Surrogate-model predictions

Formula; Theory; Remark; Work of separation [J/m²]
Ni(001)/berlinite-structured GaPO4(01−12); ML-r²SCAN+rVV10; this method failed a lab check: a work of adhesion's change between two substrates; 1.7
Ga(010) on Y-ended YB2(11−21) (aluminium diboride structure); ML-r²SCAN+rVV10; this method has passed no lab check, and failed one on pairs that react; 2.22
P3_121 BeF2(10-11) deposited on Pm-3m ScF3(110); ML-r²SCAN+rVV10; -; 0.81
Im-3m W(100) deposited on P6_3/mmc Zr(0001); ML-r²SCAN+rVV10; -; 5.35